According to ML-r2SCAN, Nb2ScCs3O8 in P-3m1 has a predicted gap slope with log volume of -0.66 eV.
According to ML-r2SCAN, Ga2Cu5Pt in P4/mmm has a longitudinal sound speed of 4.57 km/s.
According to ML-r2SCAN, InNi4Y2Si3 in P-4m2 has an interband ε2 (1 eV) of 21.7.
At the ML-r2SCAN and HSE06 level, BF3 in Im-3 shows an ionic permittivity of 1.47.
According to ML-r2SCAN, Fe3As24Pd2Rh3 in P4/mmm has a magnetisation of 0.008 T.
At the ML-r2SCAN level, SmZn10SbAu4 in P2/m shows a lowest plasma frequency of 3.43 eV.
At the ML-r2SCAN level, Pt2CuIn3 in Cmmm shows a reflectance (450 nm) of 58.7 %.
According to ML-r2SCAN, Cu5Si in Amm2 has a plasmonic quality −ε1/ε2 at 633 nm of 0.84.
According to ML-r2SCAN, CaSiN2 in Pnma has a strongest infrared line of 863 cm-1.
According to ML-r2SCAN+rVV10, CaS2O6F2 in P-3 has an electron mass (in the ab plane) of 0.62 m_e.
At the ML-r2SCAN level, GaPdHfSc in F-43m shows an interband ε2 (1 eV) of 28.2.
At the ML-r2SCAN level, Sc8TeAs3S3 in R-3m (remark: probably metallic, and in good metals electrons carry most of the heat) shows a minimum lattice thermal conductivity of 0.95 W/(m K).
At the ML-r2SCAN+rVV10, against HSE06's band edges level, a H(i) center in WCu2Se4 in P-42m shows a defect's deepest level, from the nearer band edge of 0.80 eV.
According to ML-r2SCAN, CuSc6P2 in P-62m has a least unscreened plasma energy over polarisations of 1.53 eV.
At the ML-r2SCAN+rVV10 level, Cd(0001) on Mo-ended MoB2(0001) (rhombohedral MoB2 structure) (remark: this method failed a lab check) shows a contact angle of 0 degrees.
At the ML-r2SCAN level, ZnSr2F6 in P2_1/c shows an elastic constant (C44) of 24.9 GPa.